Properties predicted by machine learning for materials that may not exist.

[ML-r2SCAN] LiY16Ga7Si31C (I-4m2), interchange of one Si atom and one Li atom, charge: 0: energy to exchange two nearby atoms = 1.5 eV
[ML-r2SCAN] BaNb4O11 (P6322), interchange of one Ba atom and one Nb atom, charge: 0: energy to exchange two nearby atoms = 4.7 eV